Estimated by a model fitted to DFT

Formula & Space group & Case & Functional & Result \\
\hline
monoclinic ZrO2 & - & F on O's site next to Li on Zr's site & ML-HSE06 & binding energy associated with F_O(+1) + Li_Zr(-1) → F_O–Li_Zr(0) 0.85 eV \\
polar orthorhombic HfO2 & - & Fe_i interstitial beside carbon at an oxygen site & surrogate HSE06 & energy gain upon C_O(+6) + Fe_i(+2) → C_O–Fe_i(+8) -1.61 eV \\
hexagonal GaN & - & In_Ga-Ni_Ga pair & ML-estimated HSE06 & binding energy (positive if they attract) (between neutral defects) 0.03 eV \\
HfZrO4 & Pc & interstitial O beside a Lu_Zr substitution, an ordered alloy & estimated HSE06 & binding energy when E_F lies at mid-gap 0.07 eV \\
diamond cubic Si & Fd-3m & complex of Mg at a Si site and a Cr atom at an interstitial site & surrogate HSE06 & binding energy (positive if they attract) (Mg_Si(0) + Cr_i(+1) → Mg_Si–Cr_i(+1)) 1.57 eV \\
w-AlN & - & one Ag atom in place of a host Al atom in the first coordination shell of Mn on the Al sublattice & ML-predicted HSE06 & complex binding energy, Ag_Al(-2) + Mn_Al(0) → Ag_Al–Mn_Al(-2) 0.35 eV \\